Machine-learning estimates, not calculations

| Formula | Method | Remark | Work of separation W_sep [J/m^2] |
|---|---|---|---|
| P21/m TaSe3(001) on Pnma CoB(110) | ML-predicted r²SCAN+rVV10 | - | 1.67 |
| hexagonal LiPd (10-10) on top of tetragonal Mn2Au (103) | ML-predicted r²SCAN+rVV10 | - | 3.18 |
| Pa-3 CuS2(110) on P213 RuSi(110) | ML-predicted r²SCAN+rVV10 | this method failed a lab check: work of separation | 2 |
| Im-3m W(100) on P63/mmc Ti3SiC2(10-12) | ML-predicted r²SCAN+rVV10 | - | 5.04 |
| tetragonal BaNb4O6 (100) on top of hexagonal Hf2S (0001) | ML-predicted r²SCAN+rVV10 | - | 3.47 |
| cubic TaN (100) on top of hexagonal AlB2 (0001) | ML-predicted r²SCAN+rVV10 | - | 3.6 |
| cubic CoGa (110) on top of orthorhombic GeS (100) | ML-predicted r²SCAN+rVV10 | this method failed a lab check: work of separation | 1.03 |
| hexagonal Pd2Ge (10-10) on top of hexagonal Pd2Si (10-10) | ML-predicted r²SCAN+rVV10 | - | 4.05 |